Surrogate-model predictions

With surrogate r2SCAN+rVV10, we obtain for a film of hexagonal Ti3Se4(10-10) on cubic FeNi3(100) a work of separation of 2.12 J/m².
Calculations on a film of MAX-phase Ti2GaN(0001) on cubic SrTl(111) with surrogate r2SCAN+rVV10 yield a work of separation of 2.63 J/m².
With surrogate r2SCAN+rVV10, we obtain for W5Si3-type W5Si3(101) covered by Ga(010) (remark: this method has passed no lab check, and failed one on pairs that react) a work of separation of 2.97 J/m².
With surrogate r2SCAN+rVV10, we obtain for a film of tetragonal TiAlN2(001) [rock salt (100)] on hexagonal Cr2AlC(0001) a work of separation of 3.39 J/m².
With surrogate r2SCAN+rVV10, we obtain for a film of monoclinic As2Te3(100) on wurtz-stannite Cu2ZnSiS4(110) a work of separation of 0.28 J/m².
Calculations on a film of CsCl-type HoHg(100) on tetragonal GeO2(100) with surrogate r2SCAN+rVV10 (remark: this method failed a lab check: work of separation) yield a work of separation of 4.03 J/m².
Calculations on a film of orthorhombic IrSi(011) on cubic TbHg(100) with surrogate r2SCAN+rVV10 yield a work of separation of 3.6 J/m².
Calculations on a film of cubic HfW2(110) on cubic InP(110) with surrogate r2SCAN+rVV10 (remark: this method failed a lab check: work of separation) yield a work of separation of 3.18 J/m².
Calculations on a film of cubic Cs2PtCl6(111) on rhombohedral Sb2TeSe2(0001) with surrogate r2SCAN+rVV10 yield a work of separation of 0.24 J/m².
Calculations on a film of cubic MgAl2O4(100) on cubic RbF(100) with surrogate r2SCAN+rVV10 yield a work of separation of 0.92 J/m².
With surrogate r2SCAN+rVV10, we obtain for a film of monoclinic Cu2GeSe3(010) on monoclinic Cu2SiSe3(010) a work of separation of 1.08 J/m².
Calculations on a film of fluorite-type NiSi2(110) on delafossite PtCoO2(01-12) with surrogate r2SCAN+rVV10 yield a work of separation of 2.22 J/m².
With surrogate r2SCAN+rVV10, we obtain for R-3m RbHoSe2(11-20) on I4/mmm La2O2Te(101) a work of separation of 0.81 J/m².
With surrogate r2SCAN+rVV10, we obtain for a film of orthorhombic CrB(111) on orthorhombic AlInN2(100) [wurtzite (11-20)] (remark: this method failed a lab check: work of separation) a work of separation of 2.43 J/m².
With surrogate r2SCAN+rVV10, we obtain for a film of tetragonal NbAs(001) on antiperovskite Ti3InN(100) a work of separation of 3.88 J/m².
Calculations on a film of hexagonal LaCu2(10-11) on tetragonal Nb4N5(100) with surrogate r2SCAN+rVV10 yield a work of separation of 2.36 J/m².